Machine-learning estimates, not calculations

compound & space group & system & functional & remark & result \\
\hline
sinoite (Si2N2O) & - & nearest-neighbor pair of Re replacing a Si atom and substitutional Mo on the Si sublattice & surrogate HSE06 & shallow levels aren't counted & transition level above valence band (0/-1) 4.37 eV \\
monoclinic HfO2 & P21/c & complex of Nb substituting for Hf and one F atom in an interstitial position at nearest-neighbour separation & ML-estimated HSE06 & - & E_B (neutral) 2.83 eV \\
4H-SiC & P63mc & nearest-neighbor pair of a Si vacancy and a P_C substitution & surrogate HSE06 & - & association energy for P_C(+1) + v_Si(-3) → P_C–v_Si(-2) 3.43 eV \\
α-quartz SiO2 & - & complex of an Al_Si substitution and an extra, interstitial chromium atom & ML-HSE06 & shallow levels aren't counted & energy of the +1/0 transition above the valence band top 3.84 eV \\
fluorite CaF2 & - & 1NN complex of substitutional Na on the Ca site with one P atom in place of a host Ca atom & ML-estimated HSE06 & shallow levels aren't counted & transition level above valence band (0/-2) 6.67 eV \\
alpha-GaN & - & Y occupying one Ga site and Li occupying one Ga site on neighbouring sites & ML-estimated HSE06 & shallow levels aren't counted & transition level above valence band (0/-1) 0.7 eV \\
TiO2 & P42/mnm & F migration by the interstitial mechanism, rutile, charge -1 & ML-estimated r2SCAN & - & migration barrier 0.61 eV \\
diamond & - & In on the C site next to a Na_i interstitial & surrogate HSE06 & - & neutral complex dissociation energy 5.51 eV \\